formula  space group  method  remark  result
CaNaBr3F2  #62  ML-DFT-r2SCAN  without LO-TO splitting  top zone-centre optical mode 359 cm-1
Se-P glass (16 at.% P, balance Se)  -  ML-r2SCAN with HSE06's shift  a learned potential made the glass; this method failed a lab check  estimated Tauc bandgap Eg 1.50 eV